Surrogate-model predictions

| compound | theory | remark | work of separation [J/m²] |
|---|---|---|---|
| Co2Si (100) on a Ni (100) substrate | ML-predicted r2SCAN+rVV10 | - | 4.42 |
| CuAl (11-2) on a CdZnTe2 (112) [zincblende (110)] substrate | ML-predicted r2SCAN+rVV10 | this method failed a lab check: work of separation | 1 |
| TiAl(101) on Ca-ended CaSnO3(010) (orthorhombic perovskite structure) | ML-predicted r2SCAN+rVV10 | this method failed a lab check: a work of adhesion's change between two substrates | 1.54 |
| interface between Ce (001) and Nb2C (01−12) | ML-predicted r2SCAN+rVV10 | this method has passed no lab check, and failed one on pairs that react | 3.05 |
| Pm-3m YMg(100) on Pmn21 Cu3PSe4(010) | ML-predicted r2SCAN+rVV10 | this method failed a lab check: work of separation | 4.04 |
| Pm-3n Nb3Sn(110) on C2/c Ta6S(100) | ML-predicted r2SCAN+rVV10 | - | 4.51 |
| hexagonal CdSe (11-20) on a Sr3GeO (010) substrate | ML-predicted r2SCAN+rVV10 | - | 1.16 |
| LaNi2 (110) on a KF (100) substrate | ML-predicted r2SCAN+rVV10 | this method failed a lab check: work of separation | 0.52 |